Neural-network predictions for possibly hypothetical materials (not first-principles results)

Q: What does ML-r2SCAN+rVV10 give for an In(001) contact to 1L-MoSSe (S side down)?
A: The unrelaxed work of separation is 0.45 J/m².

Q: What does ML-r2SCAN+rVV10 give for a NiSi<sub>2</sub>(111) contact to 1L-GeS?
A: The unrelaxed work of separation is 1.08 J/m².

Q: What does ML-r2SCAN+rVV10 give for a Pd(100) contact to 1L-BiOBr?
A: The unrelaxed work of separation is 0.80 J/m².

Task: estimate the ML-r2SCAN+rVV10 result for monolayer Sb2Te3 on As(01-12).
Answer: unrelaxed work of separation 0.35 J/m²

Task: estimate the ML-r2SCAN+rVV10 result for an Ir(111) contact to 1L-WSSe (Se side down).
Answer: unrelaxed work of separation 0.98 J/m²

Q: What does ML-r2SCAN+rVV10 give for a Ru(0001) contact to 1L-α-In<sub>2</sub>Se<sub>3</sub> (tetrahedral In down)?
A: The unrelaxed work of separation is 2.20 J/m².

Q: What does ML-r2SCAN+rVV10 give for a Ru(11-20) contact to 1L-PdSe<sub>2</sub>?
A: The unrelaxed work of separation is 5.27 J/m².

Q: What does ML-r2SCAN+rVV10 give for a Rh(111) contact to 1L-ZrS<sub>2</sub>?
A: The unrelaxed work of separation is 1.92 J/m².

Q: What does ML-r2SCAN+rVV10 give for a NbN(100) contact to 1L-MoS<sub>2</sub>?
A: The unrelaxed work of separation is 1.23 J/m².

Q: What does ML-r2SCAN+rVV10 give for monolayer GeS on WSi2(110)?
A: The unrelaxed work of separation is 1.59 J/m².

Task: estimate the ML-r2SCAN+rVV10 result for a TiN(110) contact to 1L-phosphorene.
Answer: unrelaxed work of separation 2.02 J/m²

Q: What does ML-r2SCAN+rVV10 give for a Rh(111) contact to 1L-WSSe (Se side down)?
A: The unrelaxed work of separation is 1.23 J/m².

Q: What does ML-r2SCAN+rVV10 give for an Ag(111) contact to 1L-ZrNCl?
A: The unrelaxed work of separation is 0.42 J/m².

Task: estimate the ML-r2SCAN+rVV10 result for a ZrSiS contact to 1L-ZrNCl.
Answer: unrelaxed work of separation 0.24 J/m²

Task: estimate the ML-r2SCAN+rVV10 result for an IrO<sub>2</sub>(110) contact to 1L-GeS.
Answer: unrelaxed work of separation 2.77 J/m²

Task: estimate the ML-r2SCAN+rVV10 result for a Sb(01-12) contact to 1L-ZrS<sub>3</sub>.
Answer: unrelaxed work of separation 0.34 J/m²

Q: What does ML-r2SCAN+rVV10 give for a Rh(100) contact to 1L-PdSe<sub>2</sub>?
A: The unrelaxed work of separation is 3.09 J/m².

Q: What does ML-r2SCAN+rVV10 give for a VS<sub>2</sub> contact to 1L-PbI<sub>2</sub>?
A: The unrelaxed work of separation is 0.21 J/m².

Q: What does ML-r2SCAN+rVV10 give for a Mo(110) contact to 1L-h-BN?
A: The unrelaxed work of separation is 1.35 J/m².

Task: estimate the ML-r2SCAN+rVV10 result for monolayer BiOCl on Pt(100).
Answer: unrelaxed work of separation 0.65 J/m²

Task: estimate the ML-r2SCAN+rVV10 result for an Ag(100) contact to 1L-WSSe (Se side down).
Answer: unrelaxed work of separation 0.66 J/m²

Task: estimate the ML-r2SCAN+rVV10 result for a NiTe<sub>2</sub> contact to 1L-GeS.
Answer: unrelaxed work of separation 0.36 J/m²

Task: estimate the ML-r2SCAN+rVV10 result for a VTe<sub>2</sub> contact to 1L-BiOI.
Answer: unrelaxed work of separation 0.23 J/m²

Task: estimate the ML-r2SCAN+rVV10 result for an In(001) contact to 1L-MoS<sub>2</sub>.
Answer: unrelaxed work of separation 0.43 J/m²